{"compound": "monoclinic YPtSn2 (20-3) surface", "space_group": "C2/m, monoclinic", "method": "ML-r2SCAN", "work function Φ [eV]": 3.98}
{"compound": "triclinic CuNi3Hg12O16", "space_group": "P1, triclinic", "method": "ML-GW (G0W0 from r2SCAN)", "predicted energy gap [eV]": 0.94}
{"compound": "monolayer PdSe2 on NbS2", "method": "ML-r2SCAN+rVV10 with HSE06 band edges", "remark": "this method failed a lab check", "Schottky barrier to the conduction band [eV]": 1.81}
{"compound": "orthorhombic NbNiB2 (100) surface", "space_group": "Pmmm, orthorhombic", "method": "ML-r2SCAN", "surface energy γ [J m⁻²]": 3.03}
{"compound": "Ba6O5S", "space_group": "P21", "method": "ML-r2SCAN+rVV10", "CBM effective mass [mₑ]": 0.67}
{"compound": "orthorhombic Ba2HgF8 (001) surface", "space_group": "Immm, orthorhombic", "method": "ML-r2SCAN", "r2SCAN-calculated adsorption energy E_ads for OOH [eV]": 4.44}
{"compound": "Cu2HgGeS4(001)/trigonal SiO2(10-10)", "method": "ML-r2SCAN+rVV10 with HSE06 band edges", "ΔE_v (Cu2HgGeS4 relative to SiO2) [eV]": 3.19}
{"compound": "orthorhombic ScPt8Sb2", "space_group": "Immm, orthorhombic", "method": "ML-r2SCAN", "plasma frequency ω_p [eV]": 3.55}
{"compound": "Ta2O5–SiO2–Y2O3 glass (57.4 mol% Ta2O5, 36.1 mol% SiO2, 6.6 mol% Y2O3)", "method": "an ML model of a learned potential", "dens. [g/cm^3]": 5.67}
{"compound": "amorphous Si56Mn44 oxide", "method": "ML-r2SCAN", "remark": "a learned potential made the glass", "formation energy E_f [eV atom⁻¹]": -2.41}
{"compound": "amorphous Sc94Al6 oxynitride with 25% N", "method": "ML-r2SCAN+rVV10", "remark": "a learned potential made the glass", "E [GPa]": 145}
{"compound": "RbHgAsS4", "space_group": "P63", "method": "ML-r2SCAN+rVV10", "bulk modulus B_0 [GPa]": 21.2}
{"compound": "ZnO-In2O3 glass (molar ratio 92.5:7.5)", "method": "ML-r2SCAN+rVV10", "remark": "a learned potential made the glass", "dens. [g/cm^3]": 5.78}
{"compound": "monoclinic Cr3Rh7", "space_group": "C2/m, monoclinic", "method": "ML-r2SCAN", "bulk modulus B_0 [GPa]": 223}
{"compound": "monoclinic MoTe2(001) contact to ZrGeTe4(010)", "method": "ML-r2SCAN+rVV10 with HSE06 band edges", "remark": "this method failed a lab check", "Schottky barrier to the conduction band [eV]": 0.60}
{"compound": "cubic Ta26Au", "space_group": "Im-3m, cubic", "method": "ML-r2SCAN", "bulk modulus B_0 [GPa]": 206}
{"compound": "CaSn2O5", "space_group": "P-1", "system": "Ca and Sn on each other's sites, charge: 0", "method": "ML-r2SCAN", "formation energy of a close antisite pair [eV]": 1.62}
{"compound": "In11Ge21Se68 glass (at.%)", "method": "ML-r2SCAN+rVV10", "remark": "a learned potential made the glass", "dens. [g/cm^3]": 4.52}
{"compound": "rhombohedral Zn3S4", "space_group": "R3m, rhombohedral", "method": "ML-HSE06", "predicted energy gap [eV]": 2.11}
{"compound": "ZnO–In2O3–WO3–SnO2 glass (56.3 mol% ZnO, 14.9 mol% In2O3, 19.5 mol% WO3, 9.2 mol% SnO2)", "method": "ML-r2SCAN with HSE06's shift", "remark": "a learned potential made the glass; this method failed a lab check", "predicted optical band gap E_g from the Tauc plot [eV]": 3.22}
{"compound": "orthorhombic yttrium disilicate (101) surface", "space_group": "Pnma, orthorhombic", "method": "ML-r2SCAN", "r2SCAN-calculated adsorption energy E_ads for H2O [eV]": -1.17}
{"compound": "junction between Hg0.5625Cd0.3125Mg0.125Te and CdTe (substrate: Zn0.125Cd0.875Te(001))", "method": "ML-HSE06+SOC", "remark": "this method failed a lab check", "ΔE_v (Hg0.5625Cd0.3125Mg0.125Te relative to CdTe) [eV]": 0.21}
{"compound": "rhombohedral Li4TaNb3O12", "space_group": "R3, rhombohedral", "system": "fluorine replacing oxygen (F_O)", "method": "ML-HSE06", "remark": "further charges may be stable", "(+1/0) donor level above the valence band [eV]": 4.35}
{"compound": "orthorhombic In2GeSe5 (110) surface", "space_group": "C222_1, orthorhombic", "system": "from the bulk band edges", "method": "ML-HSE06", "ionization energy [eV]": 6.22}